Machine-learning estimates, not calculations

SrTiO3 (I4/mcm), F migration by the interstitial mechanism, tetragonal, charge +1 by ML-predicted r2SCAN => migration barrier 1.76 eV
La2O3 (P-3m1), Co migration by the interstitial mechanism, hexagonal, charge +2 by estimated HSE06 => migration barrier 1.04 eV
zinc-blende GaSb, V_Ga-mediated Y_Ga diffusion, singly negative by ML-estimated HSE06 => migration barrier 1.97 eV
zinc-blende GaP, V_P-mediated C_P diffusion, doubly positive by surrogate r2SCAN => migration barrier 2.41 eV
WS2 (P63/mmc), Mo migration by the interstitial mechanism, bulk 2H, charge +3 by ML-estimated r2SCAN => migration barrier 1.38 eV
orthorhombic YF3, Zr interstitial migration, net charge 0 by estimated r2SCAN => migration barrier 1 eV
Mo (Im-3m), Cl migration by the vacancy mechanism, bcc, on Mo's site, paired with a vacancy of Mo by ML-estimated r2SCAN => migration barrier 1.43 eV
SiC (F-43m), Sn migration by the interstitial mechanism, 3C, charge 0 by estimated r2SCAN => migration barrier 2.24 eV
corundum Al2O3, Cr interstitial migration, doubly positive by estimated r2SCAN => migration barrier 3.7 eV
tetragonal SnO, V_O-mediated Br_O diffusion, triply positive by ML-r2SCAN => migration barrier 1.57 eV
rock-salt MgO, Mn interstitial migration, triply positive by estimated r2SCAN => migration barrier 0.96 eV
rock-salt ZrN, V_Zr-mediated Lu_Zr diffusion by surrogate r2SCAN => migration barrier 4.18 eV
zinc-blende ZnS, Ga interstitial migration, triply positive by surrogate HSE06 => migration barrier 1.42 eV
Y3Al5O12 (Ia-3d), I migration by the vacancy mechanism, garnet, on O's site, paired with a vacancy of O, charge +1 by ML-predicted r2SCAN => migration barrier 3.68 eV
ZrO2 (P21/c), B migration by the interstitial mechanism, monoclinic, charge -1 by surrogate r2SCAN => migration barrier 1.72 eV
bixbyite Sc2O3, vanadium interstitial migration, singly positive by surrogate HSE06 => migration barrier 1.97 eV
α-quartz SiO2, N interstitial migration, triply positive by surrogate HSE06 => migration barrier 1.22 eV
wurtzite GaN, V_Ga-mediated Ta_Ga diffusion, singly negative by estimated HSE06 => migration barrier 2.69 eV
diamond-cubic Ge, V_Ge-mediated Si_Ge diffusion, doubly negative by ML-r2SCAN => migration barrier 1.28 eV
polar orthorhombic HfO2, C interstitial migration, net charge 0 by ML-predicted r2SCAN => migration barrier 1.39 eV
wurtzite ZnO, V_Zn-mediated In_Zn diffusion, singly negative by estimated r2SCAN => migration barrier 1.21 eV
β-Ga2O3, V_O-mediated Se_O diffusion, net charge 0 by estimated r2SCAN => migration barrier 3.66 eV
ZnTe (F-43m), Mo migration by the vacancy mechanism, zinc-blende, on Zn's site, paired with a vacancy of Zn, charge +2 by surrogate r2SCAN => migration barrier 1.79 eV
fluorite-type CaF2, Ge interstitial migration, net charge 0 by ML-r2SCAN => migration barrier 0.9 eV
bixbyite In2O3, Ti interstitial migration, doubly positive by ML-predicted r2SCAN => migration barrier 1.46 eV
wurtzite AlN, C interstitial migration, net charge 0 by ML-predicted HSE06 => migration barrier 1.91 eV
ordered zinc-blende SiGe, Ni interstitial migration, singly positive by surrogate r2SCAN => migration barrier 0.31 eV
ordered zinc-blende GaInAs2, Mo interstitial migration, net charge 0 by ML-estimated r2SCAN => migration barrier 0.68 eV
rutile GeO2, N interstitial migration, triply positive by estimated r2SCAN => migration barrier 1.27 eV
zinc-blende ZnSe, Pt interstitial migration, net charge 0 by ML-estimated r2SCAN => migration barrier 0.71 eV
WC-type TaN, V_N-mediated Mg_N diffusion by estimated r2SCAN => migration barrier 4.47 eV
zinc-blende InP, W interstitial migration, net charge 0 by ML-estimated r2SCAN => migration barrier 1.16 eV